| compound | functional | interfacial dipole shift [eV] |
|---|---|---|
| tetragonal InGaAs₂(001) [zincblende (100)] deposited on SiO₂(001) (I-42d), coincidence cell 2 | ML-r²SCAN+rVV10 | -2.50 |
| face-centered cubic Au(111) deposited on rhombohedral Al₄C₃(0001) | ML-r²SCAN+rVV10 | 1.51 |
| Fm-3m RbBr(100) on Cmc21 Ag5SbS4(010), fit 2 | ML-r²SCAN+rVV10 | -0.96 |
| orthorhombic LaLuO₃(100) deposited on α-CaF₂(111) | ML-r²SCAN+rVV10 | 0.13 |
| cubic MgAl₂O₄(100) deposited on cubic RuS₂(100) | ML-r²SCAN+rVV10 | 0.76 |
| cubic InAs(110) deposited on cubic ScAuSn(100) | ML-r²SCAN+rVV10 | 0.30 |
| Cmcm LaRh(010) on Fd-3m La2Zr2O7(110) | ML-r²SCAN+rVV10 | 0.54 |
| cubic C(110) deposited on monoclinic MnPS₃(001) | ML-r²SCAN+rVV10 | 0.14 |
| hexagonal Ti(10-10) deposited on cubic AlAs(110) | ML-r²SCAN+rVV10 | -0.55 |
| tetragonal Nb₃Si₂(100) deposited on cubic BaZrO₃(100) | ML-r²SCAN+rVV10 | 0.79 |
| cubic In₂O₃(100) deposited on cubic MgSe(100) | ML-r²SCAN+rVV10 | 0.05 |
| face-centered cubic Rh(100) deposited on orthorhombic BaCeO₃(010) | ML-r²SCAN+rVV10 | 2.50 |
| monoclinic Sr₂B₂O₅(101) deposited on chalcopyrite AgGaTe₂(110) | ML-r²SCAN+rVV10 | -2.01 |
| rhombohedral Y₆WO₁₂(11-20) deposited on monoclinic Ga₂O₃(100) | ML-r²SCAN+rVV10 | -1.79 |
| monoclinic PrCuS₂(001) deposited on tetragonal BaTiO₃(100) | ML-r²SCAN+rVV10 | 0.37 |
| tetragonal TiAl(001) deposited on orthorhombic RbO(001) | ML-r²SCAN+rVV10 | 3.00 |
| orthorhombic CaTiO₃(010) deposited on cubic Y₃Al₅O₁₂(100) | ML-r²SCAN+rVV10 | 0.29 |
| P63mc BeO(10-10) on F-43m GaSb(100) | ML-r²SCAN+rVV10 | -0.69 |
| Pm-3m FeCo(110) on Pca21 Bi2MoO6(100) | ML-r²SCAN+rVV10 | -0.08 |
| orthorhombic FeSe₂(010) deposited on β-TeO₃(12-32) | ML-r²SCAN+rVV10 | -3.00 |
| trigonal Ag₂F(01-11) deposited on rhombohedral KSmS₂(10-14) | ML-r²SCAN+rVV10 | 0.74 |
| cubic AlAs(110) deposited on tetragonal InGaP₂(100) [zincblende (110)] | ML-r²SCAN+rVV10 | -0.10 |
| delafossite PtCoO₂(01-12) deposited on hexagonal BN(0001) | ML-r²SCAN+rVV10 | 0.51 |
| hexagonal YSi₂(10-11) deposited on kesterite-type Cu₂ZnSnS₄(100) | ML-r²SCAN+rVV10 | -0.90 |
| P6/mmm YB2(10-11) on Pm-3m BaZrO3(110) | ML-r²SCAN+rVV10 | 0.48 |
| cubic Co₂MnSi(111) deposited on rhombohedral MoS₂(0001) | ML-r²SCAN+rVV10 | -0.89 |
| tetragonal FeGa₃(111) deposited on sillenite-type Bi₁₂SiO₂₀(110) | ML-r²SCAN+rVV10 | 0.48 |
| rhombohedral Cs₂O(0001) deposited on orthorhombic LaYO₃(001) | ML-r²SCAN+rVV10 | -0.58 |
| Pnma SrCaGe(001) on P-4m2 InGaP2(100) [zincblende (110)] | ML-r²SCAN+rVV10 | -2.21 |
| Cmcm ScGe(001) on P63mc ZnO(10-10) | ML-r²SCAN+rVV10 | -0.78 |
| cubic KCl(100) deposited on orthorhombic SiS₂(010) | ML-r²SCAN+rVV10 | -0.02 |
| Fm-3m InTe(111) on I-42d CuBS2(110) | ML-r²SCAN+rVV10 | -0.23 |